Approximate values from a learned model for real and hypothetical materials (not calculations):

| Formula | Space group | System | Theory | Result |
|---|---|---|---|---|
| SrZnGaGe2 | I-4m2, No. 119 | - | ML-r2SCAN | elastic modulus (E) 49 GPa |
| Mn2CrAgRhN2 | P31m | - | ML-r2SCAN | density of states at the Fermi energy 0.39 per eV per atom |
| S16H17IO3 | P-1, No. 2 | - | ML-r²SCAN + spin-orbit coupling | VB spin-splitting coefficient α 0.000 eV Å |
| ZrTa4Nb4VGe4N2 | P3m1, No. 156 | - | ML-r2SCAN | ratio of bulk to shear moduli (K/G) 2.2 |
| BaFeSiF | Cc, No. 9 | - | ML-r2SCAN | elastic anisotropy index Aᵁ 0.8 |
| La7Ni17 | I-42m, No. 121 | - | ML-r2SCAN | Re εr at 633 nm wavelength 1 |
| Au4SrP10 | R3m | at 300 K | ML-r2SCAN | wavenumber below which vibrational modes carry 90% of the heat current 222 1/cm |
| La2Rh4GeP3 | P-4m2, No. 115 | - | ML-r2SCAN | elastic stiffness constant C44 79 GPa |
| Cs3SnCl5 | I4/mcm, No. 140 | - | ML-r²SCAN+U+rVV10 and HSE06 | frequency of the most intense IR-active phonon 179 1/cm |
| Mo3CrC3 | P63/mmc | - | ML-r2SCAN | unscreened Drude plasma frequency ħω_p 3.1 eV |
| Mn3Al3Co16Si7 | Fm-3m, No. 225 | - | ML-r2SCAN | vibrational Helmholtz energy A_vib at 200 K 39 meV atom⁻¹ |
| Ca3NbO6 | I-4m2 | - | ML-r²SCAN+rVV10 | 450 nm reflectance 7 % |